Estimates, from a fitted model

# ML-estimated energy gap [eV]
Sr2PrTaO6: 4.38
K3Sm3GeSe8: 2.04
RbAg<sub>2</sub>HoS<sub>6</sub>: 1.92
K<sub>1.9</sub>Tl<sub>0.1</sub>Mo<sub>3</sub>Ge<sub>3</sub>O<sub>16</sub>: 3.24
Y<sub>0.84</sub>Ca<sub>0.16</sub>MnO<sub>3</sub>: 1.50
La2Pt2O7: 1.61
Rb<sub>2</sub>Sb<sub>3</sub>S<sub>7</sub>Ag<sub>3</sub>: 2.08
TlHg<sub>5</sub>Br<sub>11</sub>: 3.03
Zn<sub>1.9</sub>Cd<sub>0.1</sub>GeTe<sub>4</sub>: 0.93
Ca<sub>10</sub>Si<sub>16</sub>(B<sub>2</sub>O<sub>17</sub>)<sub>3</sub>: 7.82
Li<sub>1.2</sub>Na<sub>0.8</sub>O: 5.50
Cd<sub>4</sub>Sb<sub>2</sub>Cl<sub>3</sub>: 1.91
CaSc2Se4 (Pnma): 1.79
H6C3Br1.5Cl0.5O (C2/c): 5.20
K<sub>0.95</sub>Tl<sub>0.05</sub>Se: 1.64
ScCuSO: 2.53